Calculated results with some random noise added

1. alpha-Al2O3 (space group R-3c), Hf on Al's site next to Hf on Al's site: approximate HSE06 binding energy (positive if they attract) (Fermi level at mid-gap) -0.82 eV